ML-r2SCAN+rVV10 gives triclinic N4H14S2O8 (space group #2) a mean electron effective mass of 0.6 electron masses.

ML-r2SCAN+rVV10 gives C14H14ClFO2V (space group P-1) a mean electron effective mass of 15 electron masses.

ML-r2SCAN+rVV10 predicts that Ag5PS4Br2 (space group Amm2) has a mean electron effective mass of 0.26 electron masses.

ML-r2SCAN+U gives monoclinic VTl2Br6 (space group #12) a mean electron effective mass of 1.8 electron masses.

ML-r2SCAN+U+rVV10 predicts that rhombohedral C2H7F2MnAsO2 (space group #148) has a mean electron effective mass of 2.6 electron masses.

ML-DFT (r2SCAN) gives triclinic Gd2Ni4Ge2IrO13 (space group #1) a mean electron effective mass of 11 electron masses.

ML-DFT (r2SCAN) gives orthorhombic PbAl2S4 (space group #66) a mean electron effective mass of 0.7 electron masses.

ML-r2SCAN+rVV10 predicts that orthorhombic CaNaRb2Cl5 (space group #36) has a mean electron effective mass of 0.5 electron masses.

ML-DFT (r2SCAN) gives triclinic Zr3YF15 (space group #2) a mean electron effective mass of 8 electron masses.

ML-DFT (r2SCAN) gives trigonal GdInTe2PbO9 (space group #163) a mean electron effective mass of 0.7 electron masses.

ML-r2SCAN+rVV10 gives orthorhombic PbBa2RbCl8 (space group #29) a mean electron effective mass of 5 electron masses.

ML-r2SCAN+rVV10 gives monoclinic HgCs2IBr3 (space group #11) a mean electron effective mass of 0.5 electron masses.